Calculated results with some random noise added

{"compound": "cubic indium(III) oxide", "system": "Hf–Hf defect pair (Hf_In–Hf_In)", "method": "approximate hybrid DFT (HSE06)", "E_bind for Hf_In^{1+} + Hf_In^{1+} → (Hf_In-Hf_In)^{2+} (energy released on pairing) [eV]": -0.69}
{"compound": "4H-SiC", "space_group": "P63mc", "system": "Ti on Si's site next to interstitial N", "method": "approximate hybrid DFT (HSE06)", "remark": "Ti_Si–N_i can rearrange into a lower defect; N_i can rearrange into a lower defect", "E_bind for Ti_Si^{0} + N_i^{2+} → (Ti_Si-N_i)^{2+} (energy released on pairing) [eV]": 0.87}
{"compound": "diamond (carbon)", "system": "P–P defect pair (P_C–P_C)", "method": "approximate hybrid DFT (HSE06)", "remark": "P_C–P_C(0) has rearranged away from the named sites; the host may rearrange around P_C–P_C(0)", "E_bind for neutral defects (energy released on pairing) [eV]": 0.71}
{"compound": "monoclinic ZrO2", "space_group": "P21/c", "system": "Nb on Zr's site next to interstitial H", "method": "approximate hybrid DFT (HSE06)", "E_bind for Nb_Zr^{1+} + H_i^{1-} → (Nb_Zr-H_i)^{0} (energy released on pairing) [eV]": 0.66}
{"compound": "wurtzite aluminum nitride", "system": "vacancy–Ca defect pair (V_Al–Ca_Al)", "method": "approximate hybrid DFT (HSE06)", "remark": "Ca_Al–v_Al(-4) may not be converged; Ca_Al–v_Al can rearrange into a lower defect; v_Al can rearrange into a lower defect", "E_bind for Fermi level at the conduction band minimum (energy released on pairing) [eV]": -0.74}
{"compound": "wurtzite gallium nitride", "system": "Mn–As defect pair (Mn_Ga–As_N)", "method": "approximate hybrid DFT (HSE06)", "E_bind for Fermi level in the middle of the gap (energy released on pairing) [eV]": 0.91}
{"compound": "rutile germania", "system": "Si–Si defect pair (Si_Ge–Si_Ge)", "method": "approximate hybrid DFT (HSE06)", "E_bind for neutral defects (energy released on pairing) [eV]": -0.06}
{"compound": "diamond cubic silicon", "space_group": "#227", "system": "P–As defect pair (P_Si–As_Si)", "method": "approximate hybrid DFT (HSE06)", "E_bind for As_Si^{1+} + P_Si^{1+} + e⁻ → (As_Si-P_Si)^{1+} (energy released on pairing) [eV]": -0.32}
{"compound": "hexagonal boron nitride", "system": "Si–Si defect pair (Si_B–Si_B)", "method": "approximate hybrid DFT (HSE06)", "E_bind for Si_B^{1+} + Si_B^{1+} → (Si_B-Si_B)^{2+} (energy released on pairing) [eV]": -0.38}
{"compound": "β-gallium(III) oxide", "system": "Fe–C defect pair (Fe_Ga–C_O)", "method": "approximate hybrid DFT (HSE06)", "E_bind for Fermi level in the middle of the gap (energy released on pairing) [eV]": 0.02}
{"compound": "quartz (silica)", "space_group": "#154", "system": "Mg–As defect pair (Mg_Si–As_Si)", "method": "approximate hybrid DFT (HSE06)", "remark": "the host may rearrange around Mg_Si(0)", "E_bind for neutral defects (energy released on pairing) [eV]": 3.87}
{"compound": "wurtzite ZnO", "space_group": "P63mc", "system": "Na on Zn's site next to a vacancy of O", "method": "approximate hybrid DFT (HSE06)", "remark": "a level of Na_Zn may be missing", "E_bind for neutral defects (energy released on pairing) [eV]": 2.55}